Estimated by a model fitted to DFT

I_i diffusion in α-quartz SiO2 (P3221) (+1 charge state) was studied in ML-r2SCAN meta-GGA, where its migration barrier equals 0.55 eV.

Co_i diffusion in 3C-SiC (F-43m) (neutral) was studied in ML-estimated HSE06 hybrid DFT, where its migration barrier equals 1.77 eV.

Within ML-predicted HSE06 hybrid DFT, F on the O site adjacent to As on the O site in monoclinic HfO2 (P21/c) is found to have a complex binding energy (As_O^{+} + F_O^{+} -> (As_O-F_O)^{2+}, positive means attraction) of 0.17 eV.

Within ML-predicted HSE06 hybrid DFT, Sn on Zr's site next to a vacancy of Zr in monoclinic ZrO2 (P21/c) (remark: shallow levels aren't counted) is found to have an ε(2-/4-) − E_v of 2.03 eV.

Sc on the In site adjacent to Ge on the In site in cubic In2O3 was studied in ML-HSE06 hybrid DFT, where its complex binding energy (Ge_In^{+} + Sc_In^{+} -> (Ge_In-Sc_In)^{2+}, positive means attraction) equals -0.05 eV.

Fe on the Ga site adjacent to Ba on the Ga site in wurtzite GaN (P63mc) was studied in ML-estimated HSE06 hybrid DFT, where its complex binding energy (Ba_Ga^{-} + Fe_Ga^{0} -> (Ba_Ga-Fe_Ga)^{-}, positive means attraction) equals 0.17 eV.

Within ML-HSE06 hybrid DFT, Na on the In site adjacent to La on the Zn site in monoclinic InGaZnO4 (P2/m) (an ordered alloy) (remark: shallow levels aren't counted) is found to have an ε(0/-) − E_v of 0.69 eV.

Fe on the Al site adjacent to Fe on the Al site in corundum (Al2O3) was studied in estimated HSE06 hybrid DFT, where its complex binding energy (Fe_Al^{-} + Fe_Al^{0} -> (Fe_Al-Fe_Al)^{-}, positive means attraction) equals 0.39 eV.

A substitutional Ta dopant adjacent to a substitutional Pt dopant in diamond cubic Si was studied in ML-HSE06 hybrid DFT, where its complex binding energy (Pt_Si^{0} + Ta_Si^{+} -> (Pt_Si-Ta_Si)^{+}, positive means attraction) equals 0.63 eV.

A Zn vacancy defect adjacent to Hf on the Zn site in wurtzite ZnO was studied in ML-HSE06 hybrid DFT, where its complex binding energy (E_F = E_v + E_g/2, positive means attraction) equals 2.23 eV.

Within ML-predicted HSE06 hybrid DFT, Ge on Ga's site next to interstitial Fe in β-Ga2O3 (C2/m) (remark: shallow levels aren't counted) is found to have an E_c − ε(2+/+) of 0.89 eV.

A H interstitial defect adjacent to a substitutional vanadium dopant in diamond-cubic Ge was studied in ML-predicted HSE06 hybrid DFT, where its complex binding energy (neutral defects, positive means attraction) equals 1.81 eV.

Sc on the Zr site adjacent to Al on the Hf site in monoclinic HfZrO4 (Pc) (an ordered alloy) was studied in ML-estimated HSE06 hybrid DFT (remark: shallow levels aren't counted), where its E_c − ε(0/2-) equals 4.1 eV.